Values estimated by a neural network for possibly hypothetical materials (not calculations)

| formula | space group | functional | bulk modulus −V(∂P/∂V) [GPa] |
|---|---|---|---|
| W₂Ta₂O₁₁ | R-3m | ML-r2SCAN+rVV10 | 40 |
| Rh₄PdAgGa₂ | I4/mmm | ML-r²SCAN | 196 |
| Zn₃PdRh₂Y₃ | P-62m | ML-r²SCAN | 104 |
| YInLa₃S₇ | P6₃ | ML-r²SCAN | 58 |
| Gd₂KH₂S₂ | Pmma | ML-r²SCAN | 47 |
| InYBa₂Se₅ | Cmc2₁ | ML-r2SCAN+rVV10 | 41 |
| Sr2Ni3Ga | P63/mmc | ML-r²SCAN | 64 |
| Sr5Ca5Al2ClF25 | P-1 | ML-r²SCAN | 71 |
| Rh₄Mo | I4/m | ML-r²SCAN | 291 |
| C₆H₅Br₃O | P-1 | ML-r2SCAN+rVV10 | 12 |
| Hg₂GeSnP₄ | I-4 | ML-r²SCAN | 71 |
| Ga₂PdV₃ | Cmmm | ML-r²SCAN | 138 |
| AuY₁₁Sr | C2/m | ML-r²SCAN | 36 |
| Au₅MgBa₁₂ | Immm | ML-r²SCAN | 17 |
| CaMgSrF₆ | P312 | ML-r2SCAN+U | 64 |
| Mn(OCN)Cl | Pnma | ML-r²SCAN | 35 |